ML-r2SCAN predicts that Ca3Zr2Nb2O12 in P-1 (remark: without LO-TO splitting) has a highest Γ-point phonon frequency of 855 cm^-1.

ML-r2SCAN gives Ca2Rh2In3Sn in Cm a predicted bandgap of 0.0 eV.

ML-HSE06+SOC predicts that the Si0.28125Ge0.71875/Si0.65625Ge0.34375 heterojunction, coherently strained to (001)-oriented Si0.375Ge0.625 (remark: this method failed a lab check) has a conduction band offset of Si0.65625Ge0.34375 with respect to Si0.28125Ge0.71875 of -0.4 eV.

ML-HSE06 predicts that KLiPtCl6 in P-1 has a predicted bandgap of 3.4 eV.

ML-r2SCAN gives Zr2Ir3Si in R-3m, No. 166 a shear modulus μ of 116 GPa.

ML-r²SCAN and r²SCAN+rVV10 gives ordered CdSe0.75S0.25 in P-1, No. 2 a high-frequency dielectric constant ε∞ of 6.4.

ML-r²SCAN+D3 predicts that glassy TeSe (remark: a learned potential made the glass) has a formation energy E_f of 0.1 eV per atom.

ML-r²SCAN+rVV10 predicts that Zn2(BO3)(OH) in P21, No. 4 has a predicted bandgap of 3.6 eV.

ML-r2SCAN gives a (0001)-oriented surface of SrAgAl4As2 in R-3m, No. 166 a workfunction of 2.4 eV.

ML-r2SCAN gives In3CoAu4O8F8 in P2/m a formation energy of -1.4 eV per atom.

ML-r2SCAN predicts that a K/3C-SiC (110) stack has an interface energy per unit area of 2.2 J/m².

ML-r²SCAN with HSE06 band edges gives a LaOs2/BP (110) stack (remark: this method failed a lab check) an electron injection barrier of 1.3 eV.

ML-r²SCAN+rVV10 predicts that a neutral S vacancy in CsCuS in Cmcm (S-rich) has a formation energy of 3.7 eV.

ML-r²SCAN+rVV10 gives hexagonal Hf3Al3C5 (0001) covered by cubic Rb2S (111) (remark: this method failed a lab check) a work per unit area to separate the interface into two free surfaces of 0.7 J/m².

ML-HSE06+SOC predicts that the In0.8125Al0.1875As0.625P0.375/Al0.4375Ga0.5625As0.0625Sb0.9375 heterojunction, coherently strained to (001)-oriented AlAs0.375Sb0.625 (remark: this method failed a lab check) has a conduction band offset of Al0.4375Ga0.5625As0.0625Sb0.9375 with respect to In0.8125Al0.1875As0.625P0.375 of 0.8 eV.

ML-r2SCAN gives glassy IGTO (Sn:Ga:In = 63:23:14) (remark: a learned potential made the glass) a DC dielectric constant of 14.

ML-r2SCAN gives HfRh6SiP3 in P-6, No. 174 a formation energy of -0.9 eV per atom.

ML-PBEsol predicts that NbTlB in Cmcm, No. 63 has a room-temperature resistivity of 20 micro-ohm cm.

ML-r2SCAN predicts that YNiZn in C2/m, No. 12 has a K0 of 89 GPa.

ML-r2SCAN gives Ge and Fe on each other's sites in Fe40Ge21Pt3 in I4/mcm, No. 140 (charge: 0) a formation energy of a pair of neighbouring anti-site defects of 0.7 eV.

ML-r²SCAN with HSE06 band edges gives Ag vacancy in AgHfS2F in P21/m (remark: further charges may be stable) an E(0/-) - E_VBM of 0.2 eV.

ML-r2SCAN predicts that V8Cr8BC4 in I4mm, No. 107 has a formation energy of -0.3 eV per atom.

ML-r²SCAN and r²SCAN+rVV10 gives Zn3WO6 in R3, No. 146 a high-frequency dielectric constant ε∞ of 5.0.

ML-r²SCAN+rVV10 gives Ba2SnBiP in P21/m a plasma frequency of 0.6 eV.